{"compound": "(01-12)-oriented TmLuCl6 surface", "space_group": "R-3", "method": "ML-DFT (r2SCAN)", "filled surface states above valence top [eV]": 0.246}
{"compound": "Ga4GeSe4", "space_group": "Pa-3", "system": "(100) surface", "method": "ML-DFT (r2SCAN)", "filled surface states above valence top [eV]": 0.312}
{"compound": "(001)-oriented AgPSe2 surface", "space_group": "Pnma", "method": "ML-r2SCAN+rVV10", "filled surface states above valence top [eV]": 0.136}
{"compound": "(104)-oriented CaMgMn10O16 surface", "space_group": "I-4m2", "method": "ML-r2SCAN+U", "filled surface states above valence top [eV]": 0.234}
{"compound": "(11-23)-oriented CsInSiO4 surface", "space_group": "R-3", "method": "ML-DFT (r2SCAN)", "filled surface states above valence top [eV]": 1.06}
{"compound": "YTaO4", "space_group": "P2/c", "system": "(001) surface", "method": "ML-DFT (r2SCAN)", "filled surface states above valence top [eV]": 0.329}
{"compound": "(010)-oriented Ca2MgHfSe5 surface", "space_group": "Cmc2_1", "method": "ML-r2SCAN+rVV10", "filled surface states above valence top [eV]": 0.81}
{"compound": "(100)-oriented SrSb2O2(P2O7)2 surface", "space_group": "P2_1/c", "method": "ML-r2SCAN+U", "filled surface states above valence top [eV]": 0.82}
{"compound": "(110)-oriented GaTa3O9 surface", "space_group": "Pmc2_1", "method": "ML-DFT (r2SCAN)", "filled surface states above valence top [eV]": 0.251}
{"compound": "(112)-oriented CaYLiS3 surface", "space_group": "Cmcm", "method": "ML-DFT (r2SCAN)", "filled surface states above valence top [eV]": 0.253}
{"compound": "(111)-oriented zircon-type SmVO4 surface", "method": "ML-DFT (r2SCAN)", "filled surface states above valence top [eV]": 0.225}
{"compound": "Ca2SnB2F14", "space_group": "P42/mcm", "system": "(100) surface", "method": "ML-DFT (r2SCAN)", "filled surface states above valence top [eV]": 0.480}